crystal & symmetry & system & method & remark & result \\
\hline
TaWO$_4$(10-10) surface & No. 165 & from the bulk band edges & ML-HSE06 & - & ionization potential 4.86 eV \\
calcium ferrite-type strontium samarium oxide & - & - & ML-r2SCAN & - & mean lattice thermal conductivity with one isotope of each element at 300 K by the Boltzmann equation in r2SCAN 2.69 W/(m K) \\
K2BaSiO4 & C2/m & (110) surface & ML-LDA & - & surface energy 0.57 J/m² \\
aluminum nitride (AlN) & No. 186 & substitutional Fe impurity at the Al site (FeAl) & ML-PBE0 & further charges may be stable & transition level above valence band (0/-1) 3.63 eV \\
Cu$_2$SiPbW$_3$Se$_4$S$_{16}$ & No. 14 & - & ML-r2SCAN & - & bulk modulus 18.0 GPa \\
Fr2Rb3IO6 & C2/m & - & ML-HSE06 & - & estimated band gap 3.16 eV \\
CsRb$_2$Tl$_3$Cl$_6$ & No. 12 & - & ML-r2SCAN+rVV10 & - & mean electron effective mass 0.61 electron masses \\
NiPtS(301) surface & No. 206 & - & ML-r2SCAN & - & work function 5.19 eV \\
amorphous Ge28Se33Sb29Te10 & - & - & ML-r2SCAN with HSE06's shift & a learned potential made the glass; this method failed a lab check & estimated Tauc gap 0.56 eV \\
Mg$_3$Pt & No. 148 & Vac$_{Mg}$ migration, path: the easiest & ML-r2SCAN on a learned potential's paths & - & migration barrier 0.52 eV \\
Se$_{60}$Ge$_{20}$Te$_{20}$ glass & - & - & ML-r2SCAN & a learned potential made the glass & static dielectric constant 11.3 \\
Se$_{60}$As$_{20}$Ge$_{20}$ glass & - & - & ML-r2SCAN+D3 & a learned potential made the glass & formation energy -0.10 eV/atom \\
non-crystalline Co$_{74}$Ti$_{11}$Mo$_8$C$_7$ (at.%) & - & - & ML-r2SCAN & a learned potential made the glass & formation energy 0.10 eV/atom \\
C$_8$H$_9$I$_3$O$_2$Te & No. 2 & O vacancy defect (VO) & ML-DD-RSH-CAM & further charges may be stable & transition level above valence band (+1/0) 0.52 eV \\
Li$_2$MgMnO$_4$ & No. 10 & - & ML-r2SCAN+U & - & hole mass 2.53 m_e \\
VSbP & No. 25 & - & ML-r2SCAN+rVV10 & - & plasma frequency 1.73 eV \\